This document contains no calculations or measurements, only machine-learned estimates of what each named method would give. Some random noise has been added.

Using ML-r²SCAN, we find that the relaxed separation work for SiC(10-10) (4H type) covered first with 11.3 H atoms per square nanometre and then with CuAu(101) (remark: not checked against measurements) is 0.2 J/m2.
This section concerns the TaGe$_2$/Si(110) heterointerface hosting the Cu_i defect (remark: an idealized interface), whose dopant segregation energy (positive if the dopant prefers the semiconductor interior to every interface site) in ML-r²SCAN is -1.51 eV.
For a system consisting of a defect pair of a selenium substitutional on fluorine and interstitial palladium in fluorite calcium difluoride, the ML-HSE binding energy (positive if they attract) (between neutral defects) is about 5.61 eV.
The predicted binding energy of the complex (energy released on pairing) for neutral pair from neutral constituents for the Cu-Fe pair (CuIn–FeIn) in cubic indium oxide, using ML-HSE, is about 0.0 eV.
